Learned estimates of DFT results for possibly hypothetical materials

Task: estimate the ML-HSE06 result for KTP-type RbSnO(AsO4).
Answer: D_calc 4.71 g/cm^3

Task: estimate the ML-r²SCAN result for Mg14NiZn (P-6m2).
Answer: interband part of Im ε(ω) at a photon energy of 1.5 eV 42.1

Q: What does ML-DD-r2SCANH with spin-orbit coupling give for Ba2YGaS5 (P3, No. 143)?
A: The excess of the smallest direct bandgap over the fundamental bandgap at the DD-r2SCANH level is 0.004 eV.

Task: estimate the ML-r²SCAN result for HfNi15 (P4/mmm, No. 123).
Answer: modulus of hydrostatic compression 209 GPa

Q: What does ML-r²SCAN give for InGaCuB6Rh14 (Amm2, No. 38)?
A: The mean imaginary part of the interband dielectric function from 800 to 2500 nm is 47.1.

Task: estimate the ML-r2SCAN+rVV10 result for amorphous Al33N32Ca20La15 oxynitride with 17% N (remark: a learned potential made the glass).
Answer: mean bond length ⟨d⟩ 2.114 Å

Q: What does ML-r2SCAN+U and HSE06 give for apatite-type Ba5Mn3O12F?
A: The infrared intensity IIR of the strongest IR-active phonon is 4615 km/mol.

Task: estimate the ML-r²SCAN result for MgAl4Cu7Pt (Pmmm, No. 47).
Answer: luminous transmittance T_lum for a 10 nm thin film 22.4 %